formula, symmetry, system, method, remark, result
FeGeH3CO3, P-1, -, ML-r2SCAN+D4, -, bulk modulus 23.0 GPa
"In0.9375Ga0.0625P/In0.1875Al0.8125As0.5Sb0.5 heterojunction, coherently strained to (001)-oriented InP", -, -, ML-HSE06+SOC, this method failed a lab check, electron barrier from the first layer into the second 0.68 eV
"ZnS0.1875Se0.3125Te0.5/ZnTe heterojunction, coherently strained to (001)-oriented CdSe", -, -, ML-HSE06+SOC, this method failed a lab check, electron barrier from the first layer into the second 0.56 eV
3C-SiC(001)/ZrRu interface, -, -, ML-r2SCAN, -, interface energy 1.55 J/m²
cubic SnZnRu2, "Fm-3m, cubic", -, ML-r2SCAN, -, formation energy -0.02 eV per atom
cubic rubidium hexachlorostannate (Rb2SnCl6), "Fm-3m, cubic", -, ML-r2SCAN+rVV10, without LO-TO splitting, highest zone-center phonon frequency 316 cm⁻¹
ZnAlPS, Pmm2, "(013) surface, from the bulk band edges", ML-HSE06, -, ionization potential 6.11 eV
"In0.5Al0.5P/In0.75Ga0.25As heterojunction, coherently strained to (110)-oriented In0.75Ga0.25P", -, -, ML-HSE06+SOC, this method failed a lab check, electron barrier from the first layer into the second -0.71 eV
MgAg(110) contact on CuInS2(110), -, -, ML-r2SCAN+rVV10 with HSE06 band edges, this method failed a lab check, electron barrier 0.06 eV
cubic Sm63Cs, "Fm-3m, cubic", (111) surface, ML-r2SCAN, -, surface energy 0.88 J/m²
hexagonal Al2CrZr6, "P-62m, hexagonal", (10-10) surface, an ML model of the study of adsorption in HSE06+D4 (starting from r2SCAN's structures), -, adsorption energy of O by HSE06+D4 -3.51 eV
"InP/Al0.5Ga0.5As0.4375Sb0.5625 heterojunction, coherently strained to (110)-oriented Ge", -, -, ML-HSE06+SOC, this method failed a lab check, hole barrier from the first layer into the second -0.76 eV
monoclinic BeAlZrO5H, "P2_1/c, monoclinic", -, ML-r2SCAN, -, electronic permittivity 3.67
1L-InSe supported on NiSi2(110), -, -, ML-r2SCAN+rVV10, -, unrelaxed work of separation 0.33 J/m²
a-KTeSe (atomic ratio K:Te:Se = 22:54:24), -, -, ML-r2SCAN+rVV10, a learned potential made the glass, formation energy -0.21 eV/atom
rhombohedral As22P3S4, "R-3m, rhombohedral", -, ML-r2SCAN, -, estimated band gap 0.00 eV